The room-temperature ML-estimated bandgap of Bi₂ClS₄Y comes to 1.56 eV.